These calculated values have been blurred a little, so none is exact.

[approximate HSE] The ΔE for solute transfer (bulk GaAs → bulk AlAs) for Cd incorporated on Al or Ga sites at the AlAs/GaAs(001) heterojunction interface (1.56×10¹⁴ per cm²) is about 0.05 eV.
In this work, the work of interfacial separation for P21/m V2O5(001) on P63mc InN(0001)A at the approximate r²SCAN+rVV10 level is about 1.70 J/m2.
The approximate r²SCAN (Ansatz, relaxing) functional places the E_seg per defect for a Σ11(113) grain boundary in Cu with its tight atom taken out, in a 2-fold cell at 0.34 eV.
With exchange and correlation described by approximate r²SCAN with HSE06 band edges, the hole Schottky barrier for the TiNi2Ga/BeTe(110) interface (remark: this method failed its lab check) is about 1.18 eV.
For the electron Schottky barrier of I4/mmm TaNi2(001) on I-42d SiO2(001) (remark: this method failed a lab check: a barrier's change between two metals on one substrate), approximate r²SCAN+rVV10 with HSE06 band edges yields about 3.86 eV.
We consider the Va_Ga-Cd_Ga associate in GaP (remark: Cd_Ga–v_Ga can rearrange into a lower defect), for which the approximate HSE metastable (1-/2-) double acceptor level below the conduction band is 1.3 eV.
